ML estimates.

amorphous Al55Si29Sc16 oxide by ML-r2SCAN (remark: a learned potential made the glass) -> ΔEf -3.15 eV per atom
amorphous S54Sc40Mg6 oxynitride with 13% N by ML-r2SCAN (remark: a learned potential made the glass) -> ΔEf -2.58 eV per atom
amorphous Sr48Si38Ta14 oxynitride with 37% N by ML-r2SCAN (remark: a learned potential made the glass) -> ΔEf -2.41 eV per atom
amorphous 76.1SiO2·13.6Ta2O5·10.2MgO by ML-r2SCAN (remark: a learned potential made the glass) -> ΔEf -2.92 eV per atom
amorphous Si86Al14 oxynitride with 22% N by ML-r2SCAN (remark: a learned potential made the glass) -> ΔEf -2.44 eV per atom
amorphous Sb56Al20Sc17Mg7 oxynitride with 6% N by ML-r2SCAN (remark: a learned potential made the glass) -> ΔEf -2.27 eV per atom
amorphous As85Mg15 oxide by ML-r2SCAN (remark: a learned potential made the glass) -> ΔEf -1.96 eV per atom
amorphous 45SiO2·40SrO·15TiO2 by ML-r2SCAN (remark: a learned potential made the glass) -> ΔEf -3.17 eV per atom
amorphous Y0.52La0.28Si0.2O1.124N0.317 by ML-r2SCAN (remark: a learned potential made the glass) -> ΔEf -3.05 eV per atom
amorphous Ge35Si12Te16Se37 by ML-r²SCAN+D3 (remark: a learned potential made the glass) -> ΔEf -0.11 eV per atom
amorphous Ge34Si8S58 by ML-r²SCAN+D3 (remark: a learned potential made the glass) -> ΔEf -0.33 eV per atom
amorphous Ga34Ge7Te35Se24 by ML-r²SCAN+D3 (remark: a learned potential made the glass) -> ΔEf -0.33 eV per atom
amorphous Sr72Si25Nb3 oxide by ML-r2SCAN (remark: a learned potential made the glass) -> ΔEf -3.12 eV per atom
amorphous Si0.62Al0.2Y0.18O1.228N0.388 by ML-r2SCAN (remark: a learned potential made the glass) -> ΔEf -2.61 eV per atom
amorphous S29Ga12Se59 by ML-r²SCAN+D3 (remark: a learned potential made the glass) -> ΔEf -0.10 eV per atom
amorphous 97SiO2·3SrO by ML-r2SCAN (remark: a learned potential made the glass) -> ΔEf -2.93 eV per atom
amorphous 74.9SiO2·12.9Y2O3·4.1Al2O3·8.2TiO2 by ML-r2SCAN (remark: a learned potential made the glass) -> ΔEf -3.13 eV per atom
amorphous P31Sb7Ge5Te35Se22 by ML-r²SCAN+D3 (remark: a learned potential made the glass) -> ΔEf 0.02 eV per atom
amorphous Ge14Si3As23Se60 by ML-r²SCAN+D3 (remark: a learned potential made the glass) -> ΔEf -0.11 eV per atom
amorphous Ga53Ge47 by ML-r²SCAN+D3 (remark: a learned potential made the glass) -> ΔEf -0.34 eV per atom
amorphous Ga11Ge16Si9S64 by ML-r²SCAN+D3 (remark: a learned potential made the glass) -> ΔEf -0.47 eV per atom
amorphous Y0.42Si0.38La0.2O1.495N0.13 by ML-r2SCAN (remark: a learned potential made the glass) -> ΔEf -3.32 eV per atom
amorphous Ge91As9 by ML-r²SCAN+D3 (remark: a learned potential made the glass) -> ΔEf -0.13 eV per atom
amorphous As11Se79Sb10 by ML-r²SCAN+D3 (remark: a learned potential made the glass) -> ΔEf 0.02 eV per atom